Machine-learning estimates, not calculations

- polar orthorhombic HfO2, Sc substituting for Hf next to interstitial Ni: ML-HSE06 binding energy (positive if they attract) (Sc_Hf(-1) + Ni_i(0) → Sc_Hf–Ni_i(-1)) 0.3 eV
- argutite (GeO2), Be_i-N_i pair: ML-HSE06 (remark: shallow levels aren't counted) transition level above valence band (+4/+3) 0.16 eV
- 4H-SiC (P63mc), single Mg atom replacing Si directly beside substitutional Si on the C site: estimated HSE06 fixed-charge binding energy for Mg_Si(+1) + Si_C(+1) + 3 h⁺ → Mg_Si–Si_C(+5) 3.01 eV
- Al2O3 (R-3c), migration of interstitial Zn, corundum, charge 0: estimated r2SCAN hopping barrier for long-range diffusion 1.47 eV
- Hf0.5Zr0.5O2 in hafnia's polar orthorhombic form, with Hf and Zr in alternate (001) planes, In on Zr's site next to Si on Hf's site: ML-estimated HSE06 (remark: shallow levels aren't counted) -1/-3 ionization level above the VBM 5.14 eV
- wurtzite GaN, Ti on Ga's site next to interstitial O: ML-estimated HSE06 binding energy for all-neutral constituents 0.93 eV
- diamond cubic Si (Fd-3m), C at a site normally held by Si and an extra Co atom between lattice sites on neighbouring sites: ML-estimated HSE06 (remark: shallow levels aren't counted) thermodynamic +1/0 level above the valence band 0.9 eV
- wurtzite AlN, Re at an Al site next to substitutional Se on the N sublattice: ML-predicted HSE06 (remark: shallow levels aren't counted) -1/-2 thermodynamic level (from VBM) 5.58 eV
- β-Ga2O3 (C2/m), complex of carbon substituting for oxygen and interstitial nickel: ML-estimated HSE06 (remark: shallow levels aren't counted) ε(+4/+2) referenced to the valence band edge 1.58 eV